Estimated by a model fitted to DFT

When a hexagonal Ti (101̄1)/orthorhombic Sr₂SnS₄ (100) stack is calculated with ML-r²SCAN+rVV10 (remark: this method failed a lab check: work of separation), the separation work is 2.3 J/m2.
We ran ML-r²SCAN+rVV10 on P4/mmm TiAlN2(110) [rock salt (100)] on P4mm PbTiO3(210) (remark: this method failed a lab check: work of separation) and found that its separation work is 2.3 J/m2.
When a tetragonal Sn (101)/orthorhombic IrGe (001) stack is calculated with ML-r²SCAN+rVV10, the separation work is 2 J/m2.
When an orthorhombic CuTe (001)/monoclinic Al₂Ge₂O₇ (111̄) stack is calculated with ML-r²SCAN+rVV10 (remark: this method failed a lab check: work of separation), the separation work is 0.4 J/m2.